Estimates, from a fitted model

compound | ML-estimated ε_0
Ni2CuSi2O7 | 7.0
Ba3MgV2O9 | 14.3
Ni0.85Zn0.15F2 | 5.0
Mg2ZrNb2WO12 | 22.0
Ca4EuAl3O10 | 13.3
NdAl3Cd4O10 | 12.8
TiTeO4 | 45.7
Ba2HoNbLa0.0036Ce0.0144O6.04 | 39.8
Mg2Na2P2TeO11 | 8.4
Cs4Te3W3O20 | 18.5
Cd0.48Zn0.52As2 | 15.6
CaOBr | 6.9
Ca2B5ClO9 | 7.7
LiCsGe2O5 | 7.1
In14O20(SeO4) | 13.8
Ba0.86Co0.14O | 20.7
YYbO3 | 18.8
NiTeMoO6 | 12.8
Rb2CuF4 | 6.1
Ca4Ce2Zn2Te3O14 | 13.5
Y2Te3 | 16.8
HZn4B3O6.75S2.25 | 6.7
KVH3NO3 | 6.5
Sr2As6O17 | 9.8
Sr0.8Ba0.2Nb2O6 | 42.0
Sc12TiNb2S2O31 | 17.7
Pnma BaCS3 | 9.4
PbTi0.4Sn0.6O3 | 690
MgTl6CoPO13 | 15.7
MgTa2C2O2 | 21.2
HoTi0.9Ir0.1TaO6 | 28.2
Fd-3m Fe2.88Al0.1O4 | 19.8